Estimates for ideal, clean interfaces

cubic Ni3Ge(111)/hexagonal sodium phosphide (0001) / ML-estimated r2SCAN+rVV10 (remark: this method failed a lab check: work of separation) / work of separation 0.92 J/m²
cubic lanthanum monoselenide (100)/orthorhombic copper germanium telluride (010) / ML-estimated r2SCAN+rVV10 / work of separation 1.03 J/m²
Pmn21 Cu2HgSiS4(110) on I41/amd LuVO4(110) / ML-estimated r2SCAN+rVV10 / work of separation 0.47 J/m²
tetragonal tin(100)/orthorhombic strontium stannate (010) / ML-estimated r2SCAN+rVV10 (remark: this method failed a lab check: work of separation) / work of separation 1.1 J/m²
hexagonal ruthenium(0001)/hexagonal cadmium sulfide (11-20) / ML-estimated r2SCAN+rVV10 (remark: this method failed a lab check: work of separation) / work of separation 1.99 J/m²
β-Co(100)/cubic calcium sulfide (100) / ML-estimated r2SCAN+rVV10 (remark: this method failed a lab check: work of separation) / work of separation 1.15 J/m²
413 MAX phase AlTi4N3(0001)/tetragonal iron platinum (001) / ML-estimated r2SCAN+rVV10 / work of separation 5.42 J/m²
titanium disilicide (010) (Cmcm)/orthorhombic Ba2ZnSb2(010) / ML-estimated r2SCAN+rVV10 (remark: this method failed a lab check: work of separation) / work of separation 1.1 J/m²
orthorhombic Si2CN4(100)/cubic rubidium bromide (100) / ML-estimated r2SCAN+rVV10 / work of separation 0.46 J/m²
cubic yttrium phosphide (100)/trigonal silver subfluoride (10-10) / ML-estimated r2SCAN+rVV10 / work of separation 1.79 J/m²
cobalt aluminide (110)/andalusite-type Al2SiO5(001) interface / ML-estimated r2SCAN+rVV10 (remark: this method failed a lab check: a work of adhesion's change between two substrates) / work of separation 1.1 J/m²
aluminum(111)/aluminium diboride-type magnesium diboride (10−11) interface / ML-estimated r2SCAN+rVV10 (remark: this method has passed no lab check, and failed one on pairs that react) / work of separation 2.09 J/m²